# ML estimates for real and hypothetical materials

| crystal | space group | method | remark | result |
|---|---|---|---|---|
| In0.875Al0.125As/In0.5Al0.5P heterostructure, strained to InAs0.6875P0.3125 (001) | - | ML-HSE06 + SOC | this method failed a lab check | hole barrier from the first layer into the second 0.33 eV |
| K2EuGaO4 | I-4 | ML-r2SCAN meta-GGA | - | mean electron effective mass 16.3 electron masses |